A fitted model's guesses (not simulated directly).

Formula; Space group; Theory; Remark; Result
SrZr0.25Ti0.75O3/PbHf0.5Ti0.5O3 on Ca0.5Pb0.5Zr0.5Hf0.5O3(001); -; an ML model of a dielectric-dependent hybrid with spin–orbit coupling; this method failed a lab check; hole barrier from the first layer into the second -0.8 eV
Cs2Au (10-2) surface; P21/m; ML-r2SCAN meta-GGA; -; work function 1.8 eV
MnSiON; P4/nmm; ML-r²SCAN+rVV10; -; predicted band gap 0.0 eV
amorphous Si66Ti24Pa10 oxynitride with 30% N; -; an ML model of a learned potential; -; density 3.3 g/cm³
β-Al1.25Ga0.75O3/β-Al1.5Ga0.5O3 heterojunction (substrate: β-Al0.75In0.5Ga0.75O3(001)); -; an ML model of a dielectric-dependent hybrid with spin–orbit coupling; this method failed a lab check; electron barrier from the first layer into the second 0.2 eV
glassy Si0.54Ge0.3Al0.16O1.92; -; ML-r²SCAN+rVV10; a learned potential made the glass; density 2.7 g/cm³
melt-quenched amorphous In10S43Te47; -; ML-r²SCAN+rVV10; a learned potential made the glass; Young's modulus 22 GPa
bilayer V2NiSe4; -; ML-r²SCAN+rVV10; this method failed a lab check; work of separation 0.38 J/m²
BaLaFeHfO6; Pc; ML-HSE06 hybrid DFT; -; formation energy -3.0 eV/atom
La in Ru at 800 K; -; ML-r2SCAN meta-GGA; -; free energy of segregation to grain boundaries -1.6 eV
Ti2V3Fe6N9; P2/m; ML-r2SCAN meta-GGA; -; formation energy -0.9 eV/atom
Ti3Be2H2; I4/mmm; ML-r2SCAN meta-GGA; -; shear modulus 63 GPa